Machine-learning estimates for real and hypothetical materials (not simulated directly)

Q: What does ML-r2SCANh give for Tl3In2Ga10As15 [P3_1]?
A: The static dielectric constant ε0 is 16.2.

Task: estimate the ML-r2SCAN meta-GGA result for BaMg2P2 [P-3m1].
Answer: static dielectric constant ε0 14.1